Estimates for ideal, clean interfaces

| Formula | Theory | Remark | Work of separation [J m⁻²] |
|---|---|---|---|
| Pm-3m MgAg(110) on Cmcm NiB(111) | ML-r2SCAN+rVV10 | - | 2.33 |
| Ti₅Al₂C₃(0001) on top of Ba₂OTe(001) | ML-r2SCAN+rVV10 | this method failed a lab check: work of separation | 1 |
| CoSn(20-21) on top of ZnGeN₂(100) | ML-r2SCAN+rVV10 | this method failed a lab check: work of separation | 1.88 |
| Na₂PtO₂(010) on top of InSb(100) | ML-r2SCAN+rVV10 | - | 0.79 |